Compound; Space group; Functional; Result
Mg6Pt2Sn3Zr6; P4/mbm; ML-r2SCAN; plasma frequency 2.1 eV
Cr3FeAl2; P4mm; ML-r2SCAN; plasma frequency 1.9 eV
AuCu2Ti5; I4/mmm; ML-r2SCAN; plasma frequency 3.1 eV
Bi2Ca6V; P-62m; ML-r2SCAN+rVV10; plasma frequency 1.0 eV
AgAl4Au5; P4/mmm; ML-r2SCAN; plasma frequency 7.1 eV
Pb7Bi3Te8; P-3m1; ML-r2SCAN; plasma frequency 2.4 eV
AlGa4Hf4Zn8Zr3; P-4m2; ML-r2SCAN; plasma frequency 3.3 eV
Ga2Mg8Zn; Immm; ML-r2SCAN; plasma frequency 5.4 eV
Mn9GeRh2C3; Cmcm; ML-r2SCAN; plasma energy ħω_p (r2SCAN) 1.9 eV
AlC2Ti2; P-6m2; ML-r2SCAN; plasma frequency 3.7 eV
CrFe6Ga5; Cmmm; ML-r2SCAN; plasma frequency 2.5 eV
HoGa6; P4/nbm; ML-r2SCAN, from the Fermi surface; ⟨ħω_p⟩ 4.5 eV
Ti3NbGe2; Pm; ML-r2SCAN; plasma frequency 2.9 eV
AuBi4Pd3Sc2; P-4m2; ML-r2SCAN+rVV10; plasma frequency 3.5 eV
MgPtYZn; F-43m; ML-r2SCAN; plasma frequency 5.9 eV
Al5Mo7N14; P3121; ML-r2SCAN, from the Fermi surface; ⟨ħω_p⟩ 1.6 eV
FeGa4Zn; P4/mcc; ML-r2SCAN; plasma frequency 3.7 eV
AlAu4Sc2Zn; P4/mmm; ML-r2SCAN; plasma frequency 5.9 eV
RhTi4Zn; P4/mmm; ML-r2SCAN; plasma frequency 3.3 eV
AgBaMgPd; R3m; ML-r2SCAN; plasma frequency 4.4 eV
Cs4Ag3F10; I4/mmm; ML-r2SCAN; plasma frequency 2.1 eV
BaSrPtAg; C222; ML-r2SCAN; plasma frequency 3.3 eV
AlIr2Zn; Fm-3m; ML-r2SCAN; plasma frequency 7.1 eV
In3Mg6Ni2Pd5Ti2; P63/mmc; ML-r2SCAN; plasma frequency 2.7 eV
NiPt3; Pmmn; ML-r2SCAN; plasma frequency 5.3 eV
Sr2PdPt4Ga3; P-4m2; ML-r2SCAN; plasma frequency 3.8 eV
Co8Rh3Y3Zr2; P4/mmm; ML-r2SCAN; plasma frequency 2.9 eV
AlGa3Ni4; R-3c; ML-r2SCAN; plasma frequency 6.4 eV
Au2EuSb2; I4/mmm; ML-r2SCAN+rVV10; plasma frequency 3.9 eV
Ca36Fe14NiSn2; R32; ML-r2SCAN; plasma frequency 1.3 eV
Co5Mn2Sn; Amm2; ML-r2SCAN; plasma frequency 4.5 eV
CoHfTb4; P6/mmm; ML-r2SCAN; plasma frequency 2.3 eV